Properties predicted by machine learning for materials that may not exist (not calculations).

Compound & Symmetry & Functional & Effective mass of a hole (m*_h) [m_e] \\
\hline
La2MnZn2WN6 & C2/c & ML-r2SCAN & 2.7 \\